{"compound": "PbHfO₃/KNbO₃ (substrate: SrZrO₃(001))", "method": "an ML model of a dielectric-dependent hybrid with spin–orbit coupling", "remark": "this method failed a lab check", "VBO (PbHfO₃ relative to KNbO₃) [eV]": 0.49}
{"compound": "Pb₃AlSbO₇", "space_group": "I4mm", "method": "ML-DFT-r2SCAN", "effective mass (holes) [m0]": 1.04}